Properties predicted by machine learning (not simulated directly).

NaMn2AcSe4 (I-42m) / ML-r²SCAN+rVV10 and PBEsol+U / largest longitudinal d: 8 pC/N